Surrogate-model predictions

cubic LaZn (110) on top of cubic ScSe (100) by ML-estimated r2SCAN+rVV10 → work per unit area to separate the interface into two free surfaces 1.2 J/m²
cubic Ag$_2$O (100) on top of cubic Ge (111) by ML-estimated r2SCAN+rVV10 → work per unit area to separate the interface into two free surfaces 2.3 J/m²
I4/mcm TlInSe2(211) on F-43m InP(100) by ML-estimated r2SCAN+rVV10 → work per unit area to separate the interface into two free surfaces 0.8 J/m²
Cmcm ZrSi(010) on P4/mmm MnGa(001) by ML-estimated r2SCAN+rVV10 → work per unit area to separate the interface into two free surfaces 3.2 J/m²
Cmcm ScGe(010) on Cmcm HfGe2(021) by ML-estimated r2SCAN+rVV10 → work per unit area to separate the interface into two free surfaces 1.8 J/m²
P63/mmc Hf2S(0001) on I41/amd TiO2(101) by ML-estimated r2SCAN+rVV10 (remark: this method failed a lab check: work of separation) → work per unit area to separate the interface into two free surfaces 2.8 J/m²
cubic LaSe (100) on top of body-centered cubic Ta (100) by ML-estimated r2SCAN+rVV10 → work per unit area to separate the interface into two free surfaces 1.8 J/m²
anti-ThCr2Si2-type La$_2$BiO$_2$ (101) on top of cubic CoSi$_2$ (110) by ML-estimated r2SCAN+rVV10 → work per unit area to separate the interface into two free surfaces 1.6 J/m²
C2/c BiO2(100) on P63mc AlN(11-20) by ML-estimated r2SCAN+rVV10 → work per unit area to separate the interface into two free surfaces 1.6 J/m²
hexagonal Hf$_2$S (10$\bar{1}$2) on top of monoclinic TaAs$_2$ (20$\bar{1}$) by ML-estimated r2SCAN+rVV10 → work per unit area to separate the interface into two free surfaces 3.5 J/m²
Ccce AuSn4(110) on I41/amd ScPO4(110) by ML-estimated r2SCAN+rVV10 (remark: this method failed a lab check: work of separation) → work per unit area to separate the interface into two free surfaces 0.3 J/m²
Fm-3m ZrN(100) on P-1 Nb2Se9(001) by ML-estimated r2SCAN+rVV10 (remark: this method failed a lab check: work of separation) → work per unit area to separate the interface into two free surfaces 1.2 J/m²
cubic LaNi$_2$ (110) on top of hexagonal Zr (10$\bar{1}$0) by ML-estimated r2SCAN+rVV10 → work per unit area to separate the interface into two free surfaces 3.1 J/m²
orthorhombic Cu$_2$GeTe$_3$ (010) on top of orthorhombic YSi (010) by ML-estimated r2SCAN+rVV10 → work per unit area to separate the interface into two free surfaces 1.5 J/m²
CuZn(110) on Ta2O5(111) (B-type pentoxide structure) by ML-estimated r2SCAN+rVV10 (remark: this method failed a lab check: a work of adhesion's change between two substrates) → reversible work per unit area to separate the interface into two free surfaces 0.7 J/m²
P2/c ScTaO4(110) on Pnma Sr3SiO(100) by ML-estimated r2SCAN+rVV10 → work per unit area to separate the interface into two free surfaces 1.3 J/m²
hexagonal NbB$_2$ (10$\bar{1}$1) on top of monoclinic Ta$_6$S (001) by ML-estimated r2SCAN+rVV10 → work per unit area to separate the interface into two free surfaces 3.8 J/m²
orthorhombic Pt$_2$Ge$_3$ (001) on top of CsCl-type HoRh (100) by ML-estimated r2SCAN+rVV10 → work per unit area to separate the interface into two free surfaces 3.6 J/m²
hexagonal Sr (10$\bar{1}$0) on top of hexagonal Y$_5$Ge$_3$ (0001) by ML-estimated r2SCAN+rVV10 → work per unit area to separate the interface into two free surfaces 1.4 J/m²
Cu3Au-type NbIr$_3$ (110) on top of cubic RuSi (110) by ML-estimated r2SCAN+rVV10 (remark: this method failed a lab check: work of separation) → work per unit area to separate the interface into two free surfaces 5 J/m²
cubic Laves phase YRh$_2$ (100) on top of hexagonal Ta$_5$N$_6$ (10$\bar{1}$0) by ML-estimated r2SCAN+rVV10 → work per unit area to separate the interface into two free surfaces 4.1 J/m²
cubic MgAu (111) on top of tetragonal Mn$_2$Au (001) by ML-estimated r2SCAN+rVV10 → work per unit area to separate the interface into two free surfaces 2.4 J/m²
F-43m InP(100) on I-42d ZnSiAs2(101) by ML-estimated r2SCAN+rVV10 → work per unit area to separate the interface into two free surfaces 1.1 J/m²
Cmcm NbB(010) on Pnma LaScO3(100) by ML-estimated r2SCAN+rVV10 (remark: this method failed a lab check: work of separation) → work per unit area to separate the interface into two free surfaces 2.4 J/m²